an ML model of a dielectric-dependent hybrid with spin–orbit coupling gives the BaTiO3/Ag0.5Na0.5TaO3 heterojunction on a (001) LaAlO3 substrate (remark: this method failed a lab check) a conduction band step from the first layer to the second layer of 0.4 eV.